- Ag-Cd-Zn compound Ag2CdZn in P4/mmm, (001) surface plane: ML-r2SCAN+rVV10 work function 4.06 eV
- scandium tin sulfide Sc4SnS2 in Cmcm, (001) surface plane: ML-r²SCAN work function 3.35 eV
- Co4NiGa5 in P4/m, (111) surface: ML-r²SCAN work function 4.61 eV
- titanium germanide TiGe in P4/mmm, (211) surface plane: ML-DFT-LDA work function 4.23 eV